Estimated by a model fitted to DFT

- Im-3m K(110) on I4/mcm W2B(211): estimated r²SCAN+rVV10 interfacial work of separation 1.19 J/m²
- Pm-3m TbMg(100) on C2/m TaSb2(001): estimated r²SCAN+rVV10 interfacial work of separation 2.97 J/m²
- lanthanum gallate (100) with a copper(001) overlayer: estimated r²SCAN+rVV10 (remark: this method failed a lab check: a work of adhesion's change between two substrates) interfacial work of separation 1.26 J/m²
- digallium pentatelluride (121) grown on BaZrN2(001): estimated r²SCAN+rVV10 interfacial work of separation 0.7 J/m²
- Ti3AlC(110) grown on palladium diarsenide (100): estimated r²SCAN+rVV10 interfacial work of separation 3.66 J/m²
- barium stannate (100) grown on copper(I) bromide (100): estimated r²SCAN+rVV10 interfacial work of separation 0.86 J/m²
- magnesium(10-10) grown on lithium bromide (100): estimated r²SCAN+rVV10 (remark: this method failed a lab check: work of separation) interfacial work of separation 0.23 J/m²
- Y3Ge5(001) grown on sodium bromide (100): estimated r²SCAN+rVV10 (remark: this method failed a lab check: work of separation) interfacial work of separation 0.38 J/m²